Estimated by a model fitted to DFT

At the estimated r²SCAN+rVV10 level, P3_221 SiO2(10-11) deposited on P3_121 GeO2(10-11) shows an ideal work of separation (W_sep) of 3.43 J/m2. According to estimated r²SCAN+rVV10, Pm-3m YAg(111) deposited on R-3m PtTe(0001) has an ideal work of separation (W_sep) of 1.85 J/m2. At the estimated r²SCAN+rVV10 level, Pm-3m LaZn(111) deposited on Pnma TiB(101) shows an ideal work of separation (W_sep) of 3.04 J/m2. According to estimated r²SCAN+rVV10, F-43m InP(100) deposited on I-4 Cu2ZnGeTe4(001) has an ideal work of separation (W_sep) of 1.6 J/m2. At the estimated r²SCAN+rVV10 level, P63/mcm Sc5Si3(10-10) on P-6m2 WN(10-10) shows an ideal work of separation (W_sep) of 2.96 J/m2. At the estimated r²SCAN+rVV10 level, P2_13 RhSi(111) deposited on P-3m1 PtSe2(0001) shows an ideal work of separation (W_sep) of 1.79 J/m2. At the estimated r²SCAN+rVV10 level, Im-3m Mo(111) deposited on R-3m Bi(0001) shows an ideal work of separation (W_sep) of 2.17 J/m2. At the estimated r²SCAN+rVV10 level, Cmcm NbB(111) on Pm-3m ErMg(111) shows an ideal work of separation (W_sep) of 3.24 J/m2. According to estimated r²SCAN+rVV10, Im-3m Li(110) on Pm-3m TiIr3(100) has an ideal work of separation (W_sep) of 3.51 J/m2. At the estimated r²SCAN+rVV10 level, Fd-3m LaNi2(100) deposited on Pnma TiSi(110) shows an ideal work of separation (W_sep) of 3.08 J/m2. According to estimated r²SCAN+rVV10, R-3m PtCoO2(0001) deposited on C2/c Cu6Sn5(100) has an ideal work of separation (W_sep) of 4.2 J/m2. According to estimated r²SCAN+rVV10, Pm-3m YAg(100) deposited on Pmc2_1 InGaN2(100) [wurtzite (11-20)] (remark: this method failed a lab check: work of separation) has an ideal work of separation (W_sep) of 3.26 J/m2.